Within ML-r2SCAN+rVV10, C28H40NiO2Te2 (P-1) is found to have a spacing of the two lowest CBs of 0.36 eV.
Within ML-r2SCAN+rVV10, As2 Ba1 Se4 (Cc) is found to have a spacing of the two lowest CBs of 0.13 eV.